Estimates, from a fitted model

# ML-estimated band gap E_g [eV]; ML-estimated volume per atom [Å³ per atom]; ML-estimated incompressibility [GPa]; ML-estimated melting point [K]; ML-estimated formation enthalpy [eV/atom]
BaMn₁.₅Eu₀.₅O₃ = 1.8 15.5 91 1800 -2.57
Cs₂TbC₂RhO₇ = 2.7 16.9 48.5 1200 -2.09
Zn₀.₀₅Hg₀.₉₅S = 1.3 24 46.3 960 -0.29
TlP₅S₈ = 2.4 23 16.9 650 -0.28
Pb₀.₉₄Cd₀.₀₆TiP₂O₈ = 3.2 13.2 62 1300 -2.55
InCd₂Ti₂ErTe₉ = 0.42 31 32.8 1100 -0.75
AgGd₂BaS₄ = 2.3 25 60 1700 -1.99
NiMnS2 = 0.8 16.0 74 1400 -0.75
Cd2GdInTe5 = 1.2 32 32.0 1100 -0.77
SrLi3.95Ag0.05B2O6 = 5.7 10.4 63 1400 -2.66
AgGd₂IO₃ (space group Fd3̄m) = 3.2 18.9 79 1700 -2.72
calcium pyroarsenate (Ca₂As₂O₇) (space group C2/m) = 5.3 13.7 92 1600 -2.37
YNaTe₂ = 2.3 31 30.9 1600 -1.52
SnY₄Se₇ = 1.6 25 59 1600 -1.78
Sn₄CeP₁₂ (space group Im3̄) = 0.64 21 56 1000 -0.32
Cr₂.₄Bi₁.₆Si₃O₁₂ = 2.8 11.9 107 1700 -2.48
Ga₄Tl₁₂Mg₃Se₄S₁₁ = 1.9 26 28.9 960 -0.71
FeNb₆Sb₃O₂₅ = 2.8 13.2 135 1500 -2.34
NaAsH₂O₄ = 5.2 11.7 31.5 710 -1.50
Hf0.2Sn0.8O2 = 4.2 11.9 211 2100 -2.35
BaO₀.₀₁S₀.₉₉F (space group C2/m) = 2.7 23 45.9 1300 -2.96
Bi₂GdBrSe₄ (space group P4/mmm) = 0.9 28 40.1 1200 -0.97
Bi₂SeCl₂O₁₁ = 4.3 15.0 40.7 690 -0.57
Rb2VCu0.9Tm0.1S4 = 1.8 27 22.5 1100 -1.15